A fitted model's guesses for possibly hypothetical materials (not simulated directly)

- Ga2SeS4 (space group I4/m): ML-r2SCAN+rVV10 vibrational zero-point energy 40 meV/atom
- BeP2S6 (space group C2/c): ML-r2SCAN meta-GGA vibrational zero-point energy 57 meV/atom
- MgBa2AsP (space group Cmc21): ML-r2SCAN+rVV10 vibrational zero-point energy 27 meV/atom
- AlMnAsS (space group P3m1): ML-r2SCAN+rVV10 vibrational zero-point energy 41 meV/atom
- BaP2N4 (space group Cc): ML-r2SCAN meta-GGA vibrational zero-point energy 100 meV/atom
- NbTaCu6S8 (space group F-43m): ML-r2SCAN meta-GGA vibrational zero-point energy 39 meV/atom
- PrRu2Bi2 (space group I4/mmm): ML-r2SCAN meta-GGA vibrational zero-point energy 21 meV/atom
- Zn6Rb2O7 (space group Pnnm): ML-r2SCAN+rVV10 vibrational zero-point energy 51 meV/atom
- Sr3Se4 (space group Fdd2): ML-r2SCAN+rVV10 vibrational zero-point energy 22 meV/atom
- SnCrS3 (space group P21/m): ML-r2SCAN+rVV10 vibrational zero-point energy 40 meV/atom
- RhCuAsO6 (space group P42nm): ML-r2SCAN+U vibrational zero-point energy 75 meV/atom
- BaSi(PO4)2 (space group C2/m): ML-r2SCAN meta-GGA vibrational zero-point energy 98 meV/atom